A fitted model's guesses for materials that may not exist

AlAsO₄ [No. 13] by ML-HSE06 → optical dielectric constant 3.49
amorphous Zr42H27C22N9 at 1.908 g/cm³ by ML-r2SCAN+rVV10 (remark: a learned potential made the glass) → elastic modulus 126 GPa
Ti₂Pt₂SnSi [No. 6], P substitutional on Si by ML-r2SCAN with HSE06 band edges (remark: further charges may be stable) → charge-state transition level (+/0) referenced to the VBM 1.34 eV
TaVO₃ [No. 161], (112̄6) surface plane by ML-r2SCAN → surface energy per unit area 1.48 J/m^2